Estimates from a network trained on simulations for materials that may not exist (not first-principles results):

ML-r2SCAN+rVV10 gives C9H12N4O (P-1) a vibrational contribution to the free energy at 100 K of 207.0 meV/atom.

ML-r²SCAN gives AlRbAs<sub>2</sub>O<sub>7</sub> (P-1) a vibrational contribution to the free energy at 100 K of 74.9 meV/atom.

ML-r²SCAN gives Al<sub>13</sub>Ba (Fm-3c) a vibrational contribution to the free energy at 100 K of 37.5 meV/atom.

ML-r²SCAN predicts that H<sub>3</sub>OF (Pnma) has a vibrational contribution to the free energy at 100 K of 198.2 meV/atom.

ML-r²SCAN predicts that Ca3In4Ge4 (Immm) has a vibrational contribution to the free energy at 100 K of 14.0 meV/atom.

ML-r2SCAN+U gives PdHfF6 (Cc) a vibrational contribution to the free energy at 100 K of 44.3 meV/atom.

ML-r²SCAN gives Cr<sub>3</sub>RbS<sub>5</sub> (C2/m) a vibrational contribution to the free energy at 100 K of 40.3 meV/atom.

ML-r²SCAN predicts that Th3SnSeS3 (Immm) has a vibrational contribution to the free energy at 100 K of 22.2 meV/atom.